Estimated by a model fitted to DFT

{"formula": "CaSb2O6(11-20) deposited on AlN(10-10)", "xc": "surrogate r²SCAN+rVV10", "work per unit area to separate the interface into two free surfaces [J m⁻²]": 2.9}
{"formula": "Zr2InN(0001) deposited on LaTe(100)", "xc": "surrogate r²SCAN+rVV10", "work per unit area to separate the interface into two free surfaces [J m⁻²]": 1.7}
{"formula": "VB(101)/Tl(0001) interface", "xc": "surrogate r²SCAN+rVV10", "remark": "this method has passed no lab check, and failed one on pairs that react", "reversible work per unit area to separate the interface into two free surfaces [J m⁻²]": 1.7}
{"formula": "monoclinic MoTe2(001) deposited on Ni3Sn4(001)", "xc": "surrogate r²SCAN+rVV10", "work per unit area to separate the interface into two free surfaces [J m⁻²]": 0.8}
{"formula": "MgCu2(100) deposited on ScNbO4(010)", "xc": "surrogate r²SCAN+rVV10", "remark": "this method failed a lab check: work of separation", "work per unit area to separate the interface into two free surfaces [J m⁻²]": 1.4}
{"formula": "Pd2Si(10-10) deposited on Ta(110)", "xc": "surrogate r²SCAN+rVV10", "work per unit area to separate the interface into two free surfaces [J m⁻²]": 4.4}
{"formula": "Ti2AlN(10-10) deposited on orthorhombic perovskite BaTiO3(100)", "xc": "surrogate r²SCAN+rVV10", "remark": "this method failed a lab check: work of separation", "work per unit area to separate the interface into two free surfaces [J m⁻²]": 1.7}
{"formula": "MoC(10-10) deposited on Ag(111)", "xc": "surrogate r²SCAN+rVV10", "work per unit area to separate the interface into two free surfaces [J m⁻²]": 2.5}
{"formula": "Pm-3m YMg(100) on Fd-3m LaPt2(110)", "xc": "surrogate r²SCAN+rVV10", "work per unit area to separate the interface into two free surfaces [J m⁻²]": 3.5}
{"formula": "TmTl(110) deposited on GeSb2Te4(0001)", "xc": "surrogate r²SCAN+rVV10", "remark": "this method failed a lab check: work of separation", "work per unit area to separate the interface into two free surfaces [J m⁻²]": 1.2}
{"formula": "Fm-3m InTe(100) on I-42d CdSiAs2(101)", "xc": "surrogate r²SCAN+rVV10", "remark": "this method failed a lab check: work of separation", "work per unit area to separate the interface into two free surfaces [J m⁻²]": 0.3}
{"formula": "Ta2Ni(211) deposited on Ag2BaGeS4(110)", "xc": "surrogate r²SCAN+rVV10", "remark": "this method failed a lab check: work of separation", "work per unit area to separate the interface into two free surfaces [J m⁻²]": 2.4}